Surrogate-model predictions

- A-La2O3, Ta in place of one La atom next to a vacant O site: surrogate HSE06 charge-conserving binding energy for Ta_La(0) + v_O(0) → Ta_La–v_O(0) 0.42 eV
- monoclinic ZrO2 [P21/c], Lu-on-Zr substitution next to the O vacancy: surrogate HSE06 binding energy, neutral complex from neutral partners 3.93 eV